1. hexagonal MnMoN2 in P63/mmc, (10-13) surface, from the bulk band edges: ML-HSE06 ionization energy 4.2 eV
2. RbMgF3 in Pm-3m, (111) surface, from the bulk band edges: ML-r2SCAN+U ionization energy 8.0 eV
3. K4PtSn5Ge4 in I4mm, (110) surface, from the bulk band edges: ML-HSE06 ionization energy 3.5 eV
4. trigonal Li2CeP2 in P-3m1, (01-12) surface, from the bulk band edges: ML-HSE06 ionization energy 4.6 eV
5. rhombohedral Sr3InGaO6 in R3m, (11-20) surface, from the bulk band edges: ML-HSE06 ionization energy 4.7 eV
6. triclinic C11H8BrN3O in P-1, (013) surface, from the bulk band edges: ML-r2SCAN+rVV10 ionization energy 5.7 eV
7. orthorhombic Sr4Sn3O10 in Cmce, (001) surface, from the bulk band edges: ML-HSE06 ionization energy 7.4 eV
8. orthorhombic BaLa2In2S7 in Pbam, (010) surface, from the bulk band edges: ML-r²SCAN ionization energy 5.7 eV
9. triclinic Y24Al7RhO48 in P1, (100) surface, from the bulk band edges: ML-HSE06 ionization energy 4.9 eV
10. rhombohedral AlRhO3 in R-3, (0001) surface, from the bulk band edges: ML-HSE06 ionization energy 6.4 eV
11. monoclinic CaSn2S3 in P21/m, (111) surface, from the bulk band edges: ML-r²SCAN ionization energy 4.3 eV
12. monoclinic BaZn3S4 in P2, (10-1) surface, from the bulk band edges: ML-r²SCAN ionization energy 5.3 eV